Machine-learning estimates, not calculations

At the estimated HSE06 hybrid DFT level, an In–B defect pair (In_Hf–B_Hf) in monoclinic HfO₂ (space group P2₁/c) shows a pair binding energy (B_Hf⁻¹ + In_Hf⁻¹ -> (B_Hf–In_Hf)⁻², positive if bound) of 0.12 eV.